| crystal | symmetry | case | functional | remark | result |
|---|---|---|---|---|---|
| MnC₂O₅ | C2/c | - | ML-r²SCAN+U | - | upper limit of the phonon spectrum 1767 1/cm |
| Ca₃SbAsO₃ | P6₃/mmc | - | ML-DFT (r2SCAN) | - | ΔE to next CB 0.01 eV |
| Mg₄Zn₅GaSn | P6̄2m | - | ML-DFT (r2SCAN) | - | DOS(E_F) 0.289 per eV per atom |
| Pr₅Y₅Ru₄O₂₄ | P321 | - | ML-DFT (r2SCAN) | 4f levels left out | estimated band gap volume deformation potential 0.46 eV |
| MoRhAsO6 | P-62m | - | ML-r²SCAN+U | - | volume 11.7 A^3/atom |
| La₂MgAl₃ | R3̄m | - | ML-DFT (r2SCAN) | - | Poisson's ratio σ 0.203 |
| Fe2W2MoO12 | Pbcn | at 300 K | ML-DFT (r2SCAN) | - | frequency at which the normalised accumulated lattice thermal conductivity reaches 50% 41.2 1/cm |
| Cd4Te3S | R3m | - | ML-DFT (r2SCAN) | - | E-modulus 37.5 GPa |
| Rh₃NbPt | P1̄ | - | ML-DFT (r2SCAN) | - | DOS(E_F) 0.89 per eV per atom |
| V6IrZn | Pm-3 | - | ML-DFT (r2SCAN) | - | maximum local spin magnetic moment μ_spin within a sphere 0.42 μB |
| Ag₅InAs | P312 | - | ML-DFT (r2SCAN) | - | unscreened intraband plasma energy 5.20 eV |
| P-3m1 Zr5Te6(10-11) on Fd-3m Si(100), fit 4 | - | - | ML-r²SCAN+rVV10 | - | closest atomic contact across the interface 2.54 angstrom |